Properties predicted by machine learning (not simulated directly)

Task: estimate the ML-HSE06 + spin-orbit coupling result for the In$_{0.6875}$Ga$_{0.3125}$As$_{0.5}$P$_{0.5}$–AlP heterointerface, coherently strained to (001)-oriented InAs$_{0.4375}$P$_{0.5625}$ (remark: this method failed a lab check).
Answer: VBM of In$_{0.6875}$Ga$_{0.3125}$As$_{0.5}$P$_{0.5}$ relative to AlP 0.38 eV

Q: What does ML-HSE06 + spin-orbit coupling give for In0.5625Ga0.4375As/AlAs0.1875P0.5625Sb0.25 on In0.5625Ga0.4375P(110) (remark: this method failed a lab check)?
A: The VBM of In$_{0.5625}$Ga$_{0.4375}$As relative to AlAs$_{0.1875}$P$_{0.5625}$Sb$_{0.25}$ is 0.55 eV.

Q: What does ML-HSE06 + spin-orbit coupling give for the In$_{0.3125}$Al$_{0.6875}$As$_{0.5625}$Sb$_{0.4375}$–In$_{0.8125}$Al$_{0.1875}$As$_{0.8125}$Sb$_{0.1875}$ heterointerface, coherently strained to (110)-oriented GaSb (remark: this method failed a lab check)?
A: The VBM of In$_{0.3125}$Al$_{0.6875}$As$_{0.5625}$Sb$_{0.4375}$ relative to In$_{0.8125}$Al$_{0.1875}$As$_{0.8125}$Sb$_{0.1875}$ is 0.01 eV.

Q: What does ML-HSE06 + spin-orbit coupling give for the Ga$_{0.25}$Al$_{0.75}$P–In$_{0.8125}$Ga$_{0.1875}$As$_{0.1875}$P$_{0.8125}$ heterointerface, coherently strained to (110)-oriented GaP (remark: this method failed a lab check)?
A: The VBM of Al$_{0.75}$Ga$_{0.25}$P relative to In$_{0.8125}$Ga$_{0.1875}$As$_{0.1875}$P$_{0.8125}$ is -0.97 eV.

Q: What does ML-HSE06 + spin-orbit coupling give for the GaSb–Ga$_{0.0625}$Al$_{0.9375}$Sb heterointerface, coherently strained to (001)-oriented InAs (remark: this method failed a lab check)?
A: The VBM of GaSb relative to Al$_{0.9375}$Ga$_{0.0625}$Sb is 0.42 eV.

Q: What does ML-HSE06 + spin-orbit coupling give for the AlSb$_{0.9375}$As$_{0.0625}$–Ga$_{0.25}$In$_{0.75}$As heterointerface, coherently strained to (001)-oriented InP (remark: this method failed a lab check)?
A: The VBM of AlAs$_{0.0625}$Sb$_{0.9375}$ relative to In$_{0.75}$Ga$_{0.25}$As is 0.35 eV.

Q: What does ML-HSE06 + spin-orbit coupling give for the In$_{0.75}$Al$_{0.25}$As$_{0.875}$Sb$_{0.125}$–InP$_{0.375}$As$_{0.625}$ heterointerface, coherently strained to (001)-oriented CdS$_{0.5}$Se$_{0.5}$ (remark: this method failed a lab check)?
A: The VBM of In$_{0.75}$Al$_{0.25}$As$_{0.875}$Sb$_{0.125}$ relative to InAs$_{0.625}$P$_{0.375}$ is 0.19 eV.

Q: What does ML-HSE06 + spin-orbit coupling give for the Al$_{0.1875}$In$_{0.8125}$As–Ga$_{0.6875}$In$_{0.3125}$Sb heterointerface, coherently strained to (001)-oriented GaP$_{0.0625}$Sb$_{0.9375}$ (remark: this method failed a lab check)?
A: The VBM of In$_{0.8125}$Al$_{0.1875}$As relative to In$_{0.3125}$Ga$_{0.6875}$Sb is -0.81 eV.

Q: What does ML-HSE06 + spin-orbit coupling give for the Ga$_{0.3125}$In$_{0.6875}$As–Al$_{0.5625}$Ga$_{0.4375}$As$_{0.5}$Sb$_{0.5}$ heterointerface, coherently strained to (001)-oriented InP (remark: this method failed a lab check)?
A: The VBM of In$_{0.6875}$Ga$_{0.3125}$As relative to Al$_{0.5625}$Ga$_{0.4375}$As$_{0.5}$Sb$_{0.5}$ is -0.10 eV.

Q: What does ML-HSE06 + spin-orbit coupling give for the In$_{0.3125}$Al$_{0.6875}$As$_{0.3125}$P$_{0.6875}$–Hg$_{0.125}$Cd$_{0.875}$S$_{0.0625}$Se$_{0.875}$Te$_{0.0625}$ heterointerface, coherently strained to (110)-oriented ZnS$_{0.9375}$Te$_{0.0625}$ (remark: this method failed a lab check)?
A: The VBM of In$_{0.3125}$Al$_{0.6875}$As$_{0.3125}$P$_{0.6875}$ relative to Hg$_{0.125}$Cd$_{0.875}$S$_{0.0625}$Se$_{0.875}$Te$_{0.0625}$ is -0.18 eV.

Task: estimate the ML-HSE06 + spin-orbit coupling result for the Al$_{0.625}$Ga$_{0.375}$As$_{0.4375}$P$_{0.5625}$–GaSb$_{0.3125}$As$_{0.6875}$ heterointerface, coherently strained to (110)-oriented AlAs$_{0.77}$Sb$_{0.23}$ (remark: this method failed a lab check).
Answer: VBM of Al$_{0.625}$Ga$_{0.375}$As$_{0.4375}$P$_{0.5625}$ relative to GaAs$_{0.6875}$Sb$_{0.3125}$ -0.77 eV

Task: estimate the ML-HSE06 + spin-orbit coupling result for In0.625Al0.375As0.375Sb0.625/In0.625Al0.375P0.6875Sb0.3125 on InAs(001) (remark: this method failed a lab check).
Answer: VBM of In$_{0.625}$Al$_{0.375}$As$_{0.375}$Sb$_{0.625}$ relative to In$_{0.625}$Al$_{0.375}$P$_{0.6875}$Sb$_{0.3125}$ 0.32 eV

Q: What does ML-HSE06 + spin-orbit coupling give for the Ga$_{0.125}$Al$_{0.875}$N–Al$_{0.75}$In$_{0.25}$N heterointerface, coherently strained to (0001)-oriented In$_{0.3125}$Al$_{0.6875}$N (remark: this method failed a lab check)?
A: The VBM of Al$_{0.875}$Ga$_{0.125}$N relative to In$_{0.25}$Al$_{0.75}$N is -0.12 eV.

Task: estimate the ML-HSE06 + spin-orbit coupling result for the GaP$_{0.0625}$As$_{0.9375}$–Zn$_{0.125}$Cd$_{0.5}$Mg$_{0.375}$S heterointerface, coherently strained to (001)-oriented In$_{0.1875}$Al$_{0.25}$Ga$_{0.5625}$As$_{0.4375}$P$_{0.5625}$ (remark: this method failed a lab check).
Answer: VBM of GaAs$_{0.9375}$P$_{0.0625}$ relative to Zn$_{0.125}$Cd$_{0.5}$Mg$_{0.375}$S 1.76 eV

Task: estimate the ML-HSE06 + spin-orbit coupling result for the Al$_{0.625}$Ga$_{0.375}$As$_{0.8125}$Sb$_{0.1875}$–Zn$_{0.4375}$Cd$_{0.4375}$Mg$_{0.125}$Se heterointerface, coherently strained to (001)-oriented InP (remark: this method failed a lab check).
Answer: VBM of Al$_{0.625}$Ga$_{0.375}$As$_{0.8125}$Sb$_{0.1875}$ relative to Zn$_{0.4375}$Cd$_{0.4375}$Mg$_{0.125}$Se 1.01 eV

Task: estimate the ML-HSE06 + spin-orbit coupling result for the Cd$_{0.625}$Zn$_{0.375}$Se–InP$_{0.4375}$As$_{0.5625}$ heterointerface, coherently strained to (001)-oriented GaSb (remark: this method failed a lab check).
Answer: VBM of Zn$_{0.375}$Cd$_{0.625}$Se relative to InAs$_{0.5625}$P$_{0.4375}$ -0.58 eV

Q: What does ML-HSE06 + spin-orbit coupling give for the In$_{0.625}$Al$_{0.375}$As$_{0.5}$P$_{0.5}$–In$_{0.3125}$Al$_{0.6875}$As$_{0.5625}$Sb$_{0.4375}$ heterointerface, coherently strained to (001)-oriented InP (remark: this method failed a lab check)?
A: The VBM of In$_{0.625}$Al$_{0.375}$As$_{0.5}$P$_{0.5}$ relative to In$_{0.3125}$Al$_{0.6875}$As$_{0.5625}$Sb$_{0.4375}$ is -0.56 eV.

Q: What does ML-HSE06 + spin-orbit coupling give for the Al$_{0.0625}$In$_{0.9375}$P–Ga$_{0.25}$Al$_{0.75}$Sb heterointerface, coherently strained to (110)-oriented InP (remark: this method failed a lab check)?
A: The VBM of In$_{0.9375}$Al$_{0.0625}$P relative to Al$_{0.75}$Ga$_{0.25}$Sb is -1.08 eV.

Task: estimate the ML-HSE06 + spin-orbit coupling result for GaP/AlP0.9375Sb0.0625 on In0.375Al0.625As(001) (remark: this method failed a lab check).
Answer: VBM of GaP relative to AlP$_{0.9375}$Sb$_{0.0625}$ 0.37 eV

Q: What does ML-HSE06 + spin-orbit coupling give for the In$_{0.0625}$Al$_{0.3125}$Ga$_{0.625}$As–Al$_{0.8125}$In$_{0.1875}$P heterointerface, coherently strained to (001)-oriented In$_{0.25}$Al$_{0.75}$As (remark: this method failed a lab check)?
A: The VBM of In$_{0.0625}$Al$_{0.3125}$Ga$_{0.625}$As relative to In$_{0.1875}$Al$_{0.8125}$P is 0.60 eV.

Task: estimate the ML-HSE06 + spin-orbit coupling result for the Al$_{0.4375}$In$_{0.5625}$As–Al$_{0.625}$Ga$_{0.375}$As$_{0.5}$Sb$_{0.5}$ heterointerface, coherently strained to (001)-oriented AlAs (remark: this method failed a lab check).
Answer: VBM of In$_{0.5625}$Al$_{0.4375}$As relative to Al$_{0.625}$Ga$_{0.375}$As$_{0.5}$Sb$_{0.5}$ -0.43 eV

Q: What does ML-HSE06 + spin-orbit coupling give for the GaAs–Ga$_{0.5625}$In$_{0.4375}$Sb heterointerface, coherently strained to (001)-oriented InP (remark: this method failed a lab check)?
A: The VBM of GaAs relative to In$_{0.4375}$Ga$_{0.5625}$Sb is -0.81 eV.

Task: estimate the ML-HSE06 + spin-orbit coupling result for the Ga$_{0.5}$In$_{0.5}$Sb–Al$_{0.625}$Ga$_{0.375}$As$_{0.1875}$Sb$_{0.8125}$ heterointerface, coherently strained to (001)-oriented InP (remark: this method failed a lab check).
Answer: VBM of In$_{0.5}$Ga$_{0.5}$Sb relative to Al$_{0.625}$Ga$_{0.375}$As$_{0.1875}$Sb$_{0.8125}$ 0.60 eV

Task: estimate the ML-HSE06 + spin-orbit coupling result for the Zn$_{0.6875}$Cd$_{0.3125}$S$_{0.3125}$Se$_{0.6875}$–GaSb$_{0.875}$As$_{0.125}$ heterointerface, coherently strained to (110)-oriented In$_{0.49}$Ga$_{0.51}$As (remark: this method failed a lab check).
Answer: VBM of Zn$_{0.6875}$Cd$_{0.3125}$S$_{0.3125}$Se$_{0.6875}$ relative to GaAs$_{0.125}$Sb$_{0.875}$ -1.79 eV

Q: What does ML-HSE06 + spin-orbit coupling give for Al0.125Ga0.875As0.375Sb0.625/Al0.5625Ga0.4375As0.75P0.25 on Ge(110) (remark: this method failed a lab check)?
A: The VBM of Al$_{0.125}$Ga$_{0.875}$As$_{0.375}$Sb$_{0.625}$ relative to Al$_{0.5625}$Ga$_{0.4375}$As$_{0.75}$P$_{0.25}$ is 1.22 eV.

Q: What does ML-HSE06 + spin-orbit coupling give for the In$_{0.0625}$Al$_{0.9375}$As$_{0.6875}$P$_{0.3125}$–Al$_{0.3125}$In$_{0.6875}$P heterointerface, coherently strained to (001)-oriented GaAs (remark: this method failed a lab check)?
A: The VBM of In$_{0.0625}$Al$_{0.9375}$As$_{0.6875}$P$_{0.3125}$ relative to In$_{0.6875}$Al$_{0.3125}$P is -0.04 eV.

Q: What does ML-HSE06 + spin-orbit coupling give for the Ga$_{0.1875}$Al$_{0.8125}$As–Al$_{0.875}$Ga$_{0.125}$As$_{0.25}$P$_{0.75}$ heterointerface, coherently strained to (001)-oriented GaAs (remark: this method failed a lab check)?
A: The VBM of Al$_{0.8125}$Ga$_{0.1875}$As relative to Al$_{0.875}$Ga$_{0.125}$As$_{0.25}$P$_{0.75}$ is 0.28 eV.

Q: What does ML-HSE06 + spin-orbit coupling give for the Ga$_{0.9375}$Al$_{0.0625}$As–ZnTe$_{0.25}$S$_{0.75}$ heterointerface, coherently strained to (001)-oriented MgS (remark: this method failed a lab check)?
A: The VBM of Al$_{0.0625}$Ga$_{0.9375}$As relative to ZnS$_{0.75}$Te$_{0.25}$ is 0.69 eV.

Task: estimate the ML-HSE06 + spin-orbit coupling result for the In$_{0.1875}$Al$_{0.125}$Ga$_{0.6875}$As–In$_{0.6875}$Al$_{0.25}$Ga$_{0.0625}$As heterointerface, coherently strained to (001)-oriented GaAs (remark: this method failed a lab check).
Answer: VBM of In$_{0.1875}$Al$_{0.125}$Ga$_{0.6875}$As relative to In$_{0.6875}$Al$_{0.25}$Ga$_{0.0625}$As -0.10 eV

Task: estimate the ML-HSE06 + spin-orbit coupling result for the AlAs–GaP$_{0.75}$As$_{0.25}$ heterointerface, coherently strained to (001)-oriented GaAs (remark: this method failed a lab check).
Answer: VBM of AlAs relative to GaAs$_{0.25}$P$_{0.75}$ -0.38 eV

Q: What does ML-HSE06 + spin-orbit coupling give for In0.25Ga0.75Sb/In0.0625Al0.9375As on InAs(001) (remark: this method failed a lab check)?
A: The VBM of In$_{0.25}$Ga$_{0.75}$Sb relative to In$_{0.0625}$Al$_{0.9375}$As is 0.94 eV.

Q: What does ML-HSE06 + spin-orbit coupling give for the InAs–In$_{0.375}$Al$_{0.5625}$Ga$_{0.0625}$As heterointerface, coherently strained to (001)-oriented InP (remark: this method failed a lab check)?
A: The VBM of InAs relative to In$_{0.375}$Al$_{0.5625}$Ga$_{0.0625}$As is 0.40 eV.